Formula, Symmetry, Case, Theory, Remark, Result
monolayer WSSe (S side down) on Zn(10-10), -, -, ML-r2SCAN+rVV10, -, work per unit area to rigidly separate the interface 0.4 J m-2
LaSe/AlGaN2(000-1) interface, -, -, ML-r2SCAN with HSE06 band edges, this method failed a lab check, n-SBH 2.4 eV
Ag2SnTe2Se, Cmc21, -, ML-GW (G0W0@HSE06), -, predicted band gap 0.6 eV
DyScNi2B8, Imm2, -, ML-r²SCAN, 4f levels left out, predicted band gap 0.0 eV
BaSbO2Cl, P21/m, -, ML-G0W0 with spin-orbit coupling, -, predicted band gap 5.0 eV
amorphous In49Sn48Ag3 oxide, -, -, ML-r²SCAN, a learned potential made the glass, low-frequency dielectric constant 16
WMoS4, P-6m2, "S vacancy, in the growth that favours it most", ML-r2SCAN+rVV10 with HSE06 band edges, further charges may be stable, formation energy (E_F = E_g/2) 1.8 eV
Rb2NaAl3(CN)6, P-31m, -, ML-r²SCAN, -, valence-band hole effective mass 1.5 mₑ
Au7Al(111) surface, Fm-3m, -, ML-r²SCAN, -, surface energy σ 0.8 J m-2
a-Si0.73Al0.27O1.29N0.38, -, -, ML-r²SCAN, a learned potential made the glass, formation energy per atom (ΔE_f) -2.5 eV/atom
In0.5625Al0.25Ga0.1875As/In0.5Al0.25Ga0.25As0.9375Sb0.0625 heterostructure grown on InP(001), -, -, ML-HSE06 with spin–orbit coupling, this method failed a lab check, valence-band edge of In0.5625Al0.25Ga0.1875As above that of In0.5Al0.25Ga0.25As0.9375Sb0.0625 -0.1 eV
NbZrCo, Cmcm, -, ML-r²SCAN, -, formation energy per atom -0.1 eV/atom
Bi2GeO5(100)/Ba2OTe(001) heterojunction, -, -, ML-r2SCAN+rVV10 with HSE06 band edges, -, valence-band edge of Bi2GeO5 above that of Ba2OTe -2.0 eV
a-Te79Se8Si7Sb6, -, -, an ML model of a learned potential, -, mass per unit volume 5.4 g/cm3
Ir(001) on Hf-ended SrHfO3(010) (orthorhombic perovskite structure), -, -, ML-r2SCAN+rVV10 with HSE06 band edges, -, n-SBH 3.1 eV
LiCuAl2O4(0001) surface, P-6m2, from the bulk band edges, ML-r²SCAN, -, ionization potential 2.5 eV
Cs2MgZn2O4, Ibam, -, ML-HSE, -, predicted band gap 4.1 eV
Os3Cd on amorphous SiO2, -, -, ML-r²SCAN, a learned potential made the glass; this method failed a lab check, effective metal work function 3.9 eV
ScIr/α-Ga2O3(0001) interface, -, -, ML-r²SCAN, -, specific interfacial energy -1.2 J m-2
YF3, P63/m, H_i defect, ML-r2SCAN with HSE06 band edges, further charges may be stable, donor level (+/0) above E_v 6.7 eV
"crystalline Mg gate electrode on amorphous Al2O3, with 4.5 O/nm² at the interface", -, -, ML-r²SCAN, a learned potential made the glass, unrelaxed W_ad 2.7 J m-2
Ti4Mn6AlGe, P-3m1, -, ML-HSE, -, predicted band gap 0.0 eV
"amorphous SiO2/HfO2 with a mixed-oxide dipole layer (75% Dy, 25% Tc)", -, -, ML-r²SCAN, a learned potential made the glass; this method failed a lab check; the HfO2 is largely crystalline, shift in threshold voltage -0.33 V
CoNiSn4, P4/mmm, -, ML-r²SCAN, -, direction-averaged coefficient of linear thermal expansion (CLTE) at 300 K 14 ppm/K